Machine-learning estimates for real and hypothetical materials (not calculations).

[ML-r²SCAN+rVV10 with HSE06 band edges] gold (111)/tantalum pentoxide (100) (B-type pentoxide type) interface: electron barrier = 0.85 eV
[ML-r²SCAN+rVV10 with HSE06 band edges] Ni(111) on Ta2O5(100) (B-type pentoxide structure): electron barrier = 0.95 eV
[ML-r²SCAN+rVV10 with HSE06 band edges] osmium (0001)/potassium chloride (110) (rock salt type) interface: electron barrier = 2.87 eV
[ML-r²SCAN+rVV10 with HSE06 band edges] ruthenium (0001)/Pb-terminated lead titanate (100) (tetragonal perovskite type) interface: electron barrier = 1.05 eV
[ML-r²SCAN+rVV10 with HSE06 band edges] rhodium (111)/strontium hafnate (001) (orthorhombic perovskite type) interface: electron barrier = 2.48 eV
[ML-r²SCAN+rVV10 with HSE06 band edges] cerium (001)/lanthanum scandate (001) (orthorhombic perovskite type) interface: electron barrier = 1.30 eV
[ML-r²SCAN+rVV10 with HSE06 band edges] scandium trialuminide (111)/sodium oxide (110) (antifluorite type) interface: electron barrier = 0.12 eV
[ML-r²SCAN+rVV10 with HSE06 band edges] palladium (111)/Ca-terminated calcium zirconate (010) (orthorhombic perovskite type) interface: electron barrier = 2.70 eV
[ML-r²SCAN+rVV10 with HSE06 band edges] Pt3Sn (111)/lanthanum scandate (100) (orthorhombic perovskite type) interface: electron barrier = 3.02 eV
[ML-r²SCAN+rVV10 with HSE06 band edges] tungsten (110)/magnesium oxide (110) (rock salt type) interface: electron barrier = 2.55 eV
[ML-r²SCAN+rVV10 with HSE06 band edges] molybdenum (110)/sodium chloride (001) (rock salt type) interface: electron barrier = 2.16 eV
[ML-r²SCAN+rVV10 with HSE06 band edges] titanium nitride (001)/lithium gallate (100) (β-NaFeO2 type) interface: electron barrier = 1.07 eV
[ML-r²SCAN+rVV10 with HSE06 band edges] gold (111)/Hf-terminated strontium hafnate (101) (orthorhombic perovskite type) interface: electron barrier = 3.32 eV
[ML-r²SCAN+rVV10 with HSE06 band edges] tungsten (110)/strontium molybdate (001) (scheelite type) interface: electron barrier = 0.84 eV
[ML-r²SCAN+rVV10 with HSE06 band edges] sodium (110)/lanthanum oxybromide (001) (matlockite type) interface: electron barrier = 0.42 eV
[ML-r²SCAN+rVV10 with HSE06 band edges] niobium (110)/Zr-terminated strontium zirconate (010) (orthorhombic perovskite type) interface: electron barrier = 1.31 eV
[ML-r²SCAN+rVV10 with HSE06 band edges] tin (100)/magnesium fluoride (100) (rutile type) interface: electron barrier = 2.26 eV
[ML-r²SCAN+rVV10 with HSE06 band edges] cobalt aluminide (110)/titanium dioxide (100) (rutile structure) interface: electron barrier = 0.34 eV
[ML-r²SCAN+rVV10 with HSE06 band edges] ruthenium (0001)/lithium carbonate (001) (zabuyelite type) interface: electron barrier = 4.07 eV
[ML-r²SCAN+rVV10 with HSE06 band edges] CuZn (110)/Sr-terminated strontium zirconate (010) (orthorhombic perovskite type) interface: electron barrier = 2.14 eV
[ML-r²SCAN+rVV10 with HSE06 band edges] Cu(111) on LaInO3(100) (orthorhombic perovskite structure): electron barrier = 1.58 eV
[ML-r²SCAN+rVV10 with HSE06 band edges] sodium (110)/Sn-terminated calcium stannate (010) (orthorhombic perovskite type) interface: electron barrier = 0.34 eV
[ML-r²SCAN+rVV10 with HSE06 band edges] osmium (0001)/lanthanum aluminate (10−14) (rhombohedral perovskite type) interface: electron barrier = 1.89 eV
[ML-r²SCAN+rVV10 with HSE06 band edges] TiN(001) on WO3(−101) (monoclinic tungsten trioxide structure): electron barrier = -0.07 eV
[ML-r²SCAN+rVV10 with HSE06 band edges] potassium (110)/lanthanum oxide (0001) (A-type sesquioxide type) interface: electron barrier = 0.78 eV
[ML-r²SCAN+rVV10 with HSE06 band edges] strontium (111)/cadmium fluoride (110) (fluorite type) interface: electron barrier = -0.18 eV
[ML-r²SCAN+rVV10 with HSE06 band edges] nickel (001)/zinc aluminate (001) (spinel type) interface: electron barrier = 2.58 eV
[ML-r²SCAN+rVV10 with HSE06 band edges] cobalt aluminide (110)/lead(II) oxide (001) (litharge type) interface: electron barrier = 0.76 eV
[ML-r²SCAN+rVV10 with HSE06 band edges] gold (111)/strontium orthotitanate (001) (K2NiF4 type) interface: electron barrier = 2.09 eV
[ML-r²SCAN+rVV10 with HSE06 band edges] cerium (001)/lithium fluoride (001) (rock salt type) interface: electron barrier = 4.31 eV
[ML-r²SCAN+rVV10 with HSE06 band edges] thallium (0001)/hafnium oxide (110) (polar orthorhombic hafnia structure) interface: electron barrier = 2.51 eV
[ML-r²SCAN+rVV10 with HSE06 band edges] potassium (110)/Hf-terminated strontium hafnate (010) (orthorhombic perovskite type) interface: electron barrier = 0.78 eV